ML estimates for possibly hypothetical materials.

* As3NaRb2S12Si3 (space group P21/m, No. 11): ML-r2SCAN+rVV10 electron effective mass m* 1.66 m_0
* O in Al at 500 K: ML-r2SCAN meta-GGA grain-boundary segregation free energy ΔG_seg -0.34 eV
* monolayer GeS on Co(10-10): ML-r2SCAN+rVV10 with HSE06 band edges (remark: this method failed a lab check) n-type SBH 0.84 eV
* 1L arsenene contacted by Ru (10-10): ML-r2SCAN+rVV10 energy per unit area to separate the interface into unrelaxed slabs 3.56 J m-2
* Rh(111) on VN(110) (rock salt structure): ML-r2SCAN+rVV10 (remark: this method failed a lab check) ideal work of separation (W_sep) 4.00 J m-2
* Si0.67Bi0.26Mg0.07O1.8 glass: ML-r2SCAN with HSE06's shift (remark: a learned potential made the glass; this method failed a lab check) predicted E_Tauc 4.60 eV
* N16Nd32S3Se21 (space group Imm2, No. 44), C_N: ML-r2SCAN with HSE06 band edges (remark: further charges may be stable; 4f levels left out) trap level E_t − E_v (0/1-) 1.06 eV
* AgCaF3 (space group P21/c, No. 14): ML-r2SCAN and HSE06 static k value 8.8
* In0.8125Ga0.1875As0.5P0.5/In0.8125Al0.0625Ga0.125As interface, strained to GaSb (110): ML-HSE06 with spin–orbit coupling (remark: this method failed a lab check) valence band offset ΔE_v (positive if lower in the second layer) -0.08 eV
* Ba3CdNi3O16Sr9 (space group P-3m1, No. 164): ML-r2SCAN meta-GGA direction-averaged phonon thermal conductivity of the isotopically pure crystal at 300 K from the Boltzmann transport equation with r2SCAN 2.57 W/m-K
* Al2As4GeHg (space group I-42m, No. 121): ML-r2SCAN meta-GGA enthalpy of formation -0.29 eV per atom
* (10-10) Dy6In3Sn7 surface (space group P-6, No. 174): ML-r2SCAN meta-GGA γ_surf 0.85 J m-2